Within ML-r²SCAN+rVV10, the Ga(010)/1L-SnS contact is found to have a unrelaxed work of separation of 0.96 J/m². Within ML-r²SCAN+rVV10, the VTe₂/1L-WSi₂N₄ contact is found to have a unrelaxed work of separation of 0.29 J/m². Within ML-r2SCAN, Ca₂Pd₅Au₅ (space group C2/m, No. 12) is found to have a resistivity at 300 K of 8.9 μΩ cm. Within ML-r2SCAN, a-GeAsSeS (atomic ratio Ge:As:Se:S = 49:16:16:19) (remark: a learned potential made the glass) is found to have a static dielectric constant of 19.1. the cubic BaF₂(111)/tetragonal BaO₂(110) interface was studied in ML-r²SCAN+rVV10 (remark: this method failed a lab check), where its work of separation equals 0.51 J/m². Pr7FeSi7Ni2Ru (space group P4mm) was studied in ML-r²SCAN, quasi-harmonic to first order, where its mean linear thermal expansion at 300 K by r2SCAN equals 9.9 10⁻⁶/K. RbTlCdS₃ (space group P3, No. 143) was studied in ML-DD-r²SCANH with spin-orbit coupling, where its estimated band gap equals 2.49 eV. a-Nb₁₆.₅Hf₈.₉La₆.₃O₆₈.₄ was studied in ML-r²SCAN+rVV10 (remark: a learned potential made the glass), where its density equals 6.10 g/cm³. Y2SbP (space group Fm-3m) was studied in ML-r2SCAN, where its bulk modulus equals 76 GPa. Within ML-r2SCAN, a pair of Cu_Ni and Ni_Cu antisite defects in Y₂Cu₂Ni₂Rh₃Au₂ (space group I-4m2, No. 119) (charge: 0) is found to have an energy to exchange two nearby atoms of -0.19 eV. The (100) face of HfPt₉Sn₂ (space group P4/mmm, No. 123) was studied in an ML model of the study of adsorption in HSE06+D4 (starting from r²SCAN+rVV10's structures), where its adsorption energy of S by HSE06+D4 equals -2.16 eV. Rh(111) on SiC(10−10) (4H structure) was studied in ML-r²SCAN+rVV10 (remark: this method failed a lab check), where its work of separation equals 3.77 J/m². Within an ML model of the study of a defect (r²SCAN, against HSE06's band edges), a H interstitial defect (Hᵢ) in La₂Se₂S (space group C2/m, No. 12) (remark: further charges may be stable) is found to have a defect's formation energy in mid-gap, under the growth that favours it of 0.99 eV. cubic RbBr(100) on top of brownmillerite Ca₂Al₂O₅(010) was studied in ML-r²SCAN+rVV10 with HSE06 band edges, where its valence offset (film less substrate) equals -0.87 eV. Within ML-r2SCAN, a pair of Co_Cu and Cu_Co antisite defects in CuCo₂Se₄ (space group Fd-3m, No. 227) (charge: 0) is found to have an energy to exchange two nearby atoms of 0.50 eV. a-GaTeSe (atomic ratio Ga:Te:Se = 57:8:35) was studied in ML-r²SCAN+rVV10 (remark: a learned potential made the glass), where its formation energy equals -0.40 eV/atom. a-Hf₁₅.₂Ti₁₁.₅Si₄.₁La₃O₆₆.₂ was studied in ML-r²SCAN+rVV10 (remark: a learned potential made the glass), where its formation energy equals -3.50 eV/atom. Within ML-r²SCAN+rVV10, the tetragonal BaCu₂O₂(112)/hexagonal MoSe₂(0001) interface (remark: this method failed a lab check) is found to have a work of separation of 0.49 J/m². Within ML-r2SCAN, Ca₄Cu₃Sn (space group Pmm2, No. 25) is found to have an energy of formation of -0.25 eV per atom. Within ML-r²SCAN+rVV10 with HSE06 band edges, a NaCl-type TbTe(100) contact to orthorhombic perovskite YScO₃(001) (remark: this method failed a lab check; 4f levels left out) is found to have an electron barrier of 2.16 eV. Within ML-r²SCAN+rVV10 with HSE06 band edges, cubic CaF₂(111) on top of monoclinic MgGeO₃(110) is found to have a valence offset (film less substrate) of -2.32 eV. Within ML-r²SCAN+rVV10 with HSE06 band edges, the PtTe₂/1L-PdSe₂ contact (remark: this method failed a lab check) is found to have an electron barrier of 0.77 eV. K₂LaIO₆ (space group Fm-3m, No. 225) was studied in ML-HSE06, where its electronic permittivity equals 3.26. Within ML-r2SCAN, YAlS₃ (space group Pnma, No. 62) is found to have a bulk modulus of 89 GPa. Within ML-HSE06, LaCo₃AlSc₃O₁₂ (space group R-3, No. 148) is found to have an electronic permittivity of 5.11. the MgB₂(10−11) (aluminium diboride type)/Pd(111) interface was studied in ML-r²SCAN+rVV10 (remark: this method failed a lab check), where its work of separation equals 3.81 J/m². monolayer HfS2 on Ti2CCl2 was studied in ML-r²SCAN+rVV10 with HSE06 band edges (remark: this method failed a lab check), where its electron barrier equals 0.25 eV. Within ML-HSE06, Ti2SiPo2Au2O11 (space group P21/c) is found to have an electronic permittivity of 5.12. The (102) face of SrSc₆Bi₃ (space group P4mm, No. 99) was studied in ML-PBEsol, where its work function equals 3.35 eV. a-Y₁₇.₂Ge₁₂.₂Ta₅Mg₁.₄O₆₄.₂ was studied in ML-r2SCAN (remark: a learned potential made the glass), where its estimated gap with tail states equals 4.02 eV. amorphous Ge28As15Te57 was studied in ML-r²SCAN+rVV10 (remark: a learned potential made the glass), where its formation energy equals 0.07 eV/atom. Within ML-HSE06, the (01-2) surface of Ca2LaAlRuO8 (space group P-1) (from the bulk band edges) is found to have an ionization potential of 6.74 eV.